README: all listed values are machine-learned estimates of what the stated method would give and should not be cited as calculations or measurements. Some random noise has been added.

In this work, the relaxed work of separation (impurity left on the energetically preferred surface) for YB6(111) (calcium hexaboride type) covered first with 8.7e14 atoms/cm² of Cl and then with Bi(0001) (remark: not checked against measurements) at the ML-predicted DFT (r2SCAN) level is about 0.16 J m⁻².
Q: What is the ML-predicted r2SCAN+rVV10 work of separation (relaxed, with the impurity staying on whichever surface gives the lower energy) for the Sb(0001)/LaGaO3(120) (orthorhombic perovskite type) junction incorporating 11.5 atoms of F per square nanometre (remark: this method failed a lab check: a work of adhesion's change between two substrates)? A: about 1.1 J m⁻².
Within ML-predicted hybrid DFT (HSE06), the complex binding energy (neutral pair from neutral constituents, isolated defects minus complex) for the Pd_Ge–Sb_Ge pair in zincblende Si0.5Ge0.5 (atomically ordered alloy) comes to 1.3 eV.
The table lists the ML-predicted hybrid DFT (HSE06) binding energy (positive if they attract) (between neutral defects) for a substitutional Cu impurity at the Ge site next to a substitutional Ru impurity at the Si site in zinc-blende SiGe (chemically ordered alloy) as about 0.4 eV.
For a complex of lanthanum incorporated on the silicon sublattice and a sulfur interstitial defect in zircon (O4SiZr), we find the ML-predicted hybrid DFT (HSE06) binding energy E_b for neutral pair from neutral constituents (energy released on pairing) to be 2.7 eV.
Our ML-predicted r2SCAN+rVV10 estimate of the relaxed work of separation (impurity left on the energetically preferred surface) for W(110) on Ti2N(111) (anti-rutile type) with O at a dose of 5.2e14 cm^-2 where the two meet (remark: this method has passed no lab check, and failed one on pairs that react) is about 1.76 J m⁻².
When Sn(100) on Ta-terminated TaB2(0001) (aluminium diboride type) with a sheet density of 1.0e15 O atoms per cm² trapped beneath the film (remark: not checked against measurements) is treated with ML-predicted DFT (r2SCAN), the separation energy per unit area (after relaxation, impurity kept on the side that minimizes the energy) is 0.3 J m⁻².
The entry for a nearest-neighbor Li_i–Vac_Hf pair in HfZrO4 (Pc, #7, ordered mixed crystal) records the ML-predicted hybrid DFT (HSE06) binding energy Eb (isolated defects minus complex) for neutral defects as about 5.60 eV.
For a pair made of a substitutional Be impurity at the Ti site and a Cl interstitial in tetragonal SrTiO3, the ML-predicted hybrid DFT (HSE06) E_bind (isolated defects minus complex) for neutral pair from neutral constituents is 2.4 eV.
Note on Ag(111) in contact with RuO2(110) (rutile type) across an interface containing an amount of H equivalent to 1/4 ML (remark: this method has passed no lab check, and failed one on pairs that react): relaxed separation energy per unit area with ML-predicted r2SCAN+rVV10 is 1.5 J m⁻².
The table lists the ML-predicted hybrid DFT (HSE06) pair binding energy (neutral defects, > 0 is attractive) for O at an interstitial site paired with vanadium at an interstitial site in CaF<sub>2</sub> (#225) as about 7.4 eV.
Density functional theory with ML-predicted DFT (r2SCAN) puts the work of adhesion (energy per area to part the interface into relaxed surfaces, leaving the impurity where the energy is lower) for the Co(0001)/ScPO4(100) (zircon type) stack with 6.6 atoms of Cl per square nanometre between the layers (remark: not checked against measurements) at 0.2 J m⁻².
We consider the Au(111)/NiSi2(110) (fluorite type) stack with an amount of Ti equivalent to 1/3 ML between the layers (remark: not checked against measurements), for which the ML-predicted DFT (r2SCAN) relaxed separation work (lower of the values for leaving the impurity on the film or on the substrate) is about 1.9 J m⁻².
Checked the ML-predicted r2SCAN+rVV10 interfacial work of separation for Rh(111) on SrHfO3(001) (orthorhombic perovskite type) with F at an areal density of 7.4 nm^-2 trapped beneath the film (remark: this method failed a lab check: a work of adhesion's change between two substrates) and got 2.43 J m⁻².
Method: ML-predicted hybrid DFT (HSE06); property: complex binding energy for neutral defects (positive if bound); structure: the H_i-Nb_i associate in m-HfO2; value: about 1.4 eV.
